Values estimated by a neural network for known or invented materials:

Crystal; Symmetry; Case; Method; Remark; Result
CdSnP2(100) [I-42d] covered by SnO2(101) [P4_2/mnm]; -; -; ML-r²SCAN+rVV10 with HSE06 band edges; -; valence-band offset (SnO2 minus CdSnP2) -2.37 eV
KTaO3/SrTi0.25Sn0.75O3 heterojunction (substrate: NaTaO3(001)); -; -; an ML model of a dielectric-dependent hybrid + SOC; this method failed a lab check; conduction-band offset (SrSn0.75Ti0.25O3 minus KTaO3) 1.52 eV
(111)-oriented SrGa4S7 surface; C2/c, monoclinic; -; ML-r2SCAN; -; ionization potential (IP) 5.93 eV
AgAlSeTe; Cc, monoclinic; neutral Ag-site vacancy, Ag-rich; ML-r²SCAN+rVV10; -; E_f 0.58 eV